Machine-learning estimates, not calculations

- α-calcium difluoride, F-site C neighboring Ca-site P: estimated HSE06 (remark: shallow levels aren't counted) transition level below conduction band (+4/+3) 5.9 eV
- alpha-quartz germanium(IV) oxide (space group #152), Ge-site In neighboring Ge-site Nb: ML-HSE06 (remark: shallow levels aren't counted) transition level below conduction band (0/-1) 0.15 eV
- zinc-blende InP (space group F-43m), F on P's site next to P on In's site: estimated HSE06 (remark: shallow levels aren't counted) transition level below conduction band (+2/+1) 0.38 eV
- α-quartz silicon(IV) oxide (space group #154), interstitial Na neighboring interstitial Na: ML-HSE06 (remark: shallow levels aren't counted) transition level below conduction band (+2/0) 2.65 eV
- wurtzite AlN (space group P63mc), Si on N's site next to Zr on Al's site: ML-predicted HSE06 (remark: shallow levels aren't counted) transition level below conduction band (+1/0) 3.6 eV
- tetragonal strontium titanium trioxide (space group #140), Sr-site Ag neighboring interstitial H: ML-estimated HSE06 (remark: shallow levels aren't counted) transition level below conduction band (+1/0) 2.78 eV
- HfZrO4 (hafnium zirconate) (space group #7), Zr-site Ti neighboring interstitial K, ordered alloy: ML-HSE06 (remark: shallow levels aren't counted) transition level below conduction band (+2/+1) 5.07 eV
- m-hafnium(IV) oxide, Hf-site Re neighboring interstitial Co: ML-HSE06 (remark: shallow levels aren't counted) transition level below conduction band (+2/+1) 2.35 eV
- m-zirconium(IV) oxide, Zr-site As neighboring a Zr interstitial: ML-predicted HSE06 (remark: shallow levels aren't counted) transition level below conduction band (+3/+1) 1.98 eV
- 3C-SiC (space group F-43m), Cl on C's site next to O on C's site: surrogate HSE06 (remark: shallow levels aren't counted) transition level below conduction band (+2/+1) 0.48 eV
- c-boron nitride, B-site Sr neighboring B-site Zr: surrogate HSE06 (remark: shallow levels aren't counted) transition level below conduction band (+2/+1) 5.17 eV
- Ge (germanium), substitutional N neighboring interstitial vanadium: ML-estimated HSE06 (remark: shallow levels aren't counted) transition level below conduction band (+1/0) 0.5 eV
- cubic boron monoarsenide, B-site Na neighboring interstitial Fe: estimated HSE06 (remark: shallow levels aren't counted) transition level below conduction band (0/-1) 0.46 eV
- GaP (gallium monophosphide), Ga-site Be neighboring Ga-site Li: estimated HSE06 (remark: shallow levels aren't counted) transition level below conduction band (0/-1) 2.1 eV
- beta-gallium sesquioxide (space group #12), O-site S neighboring interstitial F: surrogate HSE06 (remark: shallow levels aren't counted) transition level below conduction band (+1/-1) 1.8 eV